Surrogate-model predictions

## 3C-SiC, -2 state of Ba_Si–V_Si pair
ML-HSE06 results
hopping barrier for long-range diffusion: 4.21 eV

## zinc-blende AlAs, S interstitial with charge +1
estimated r2SCAN results
diffusion barrier: 1.29 eV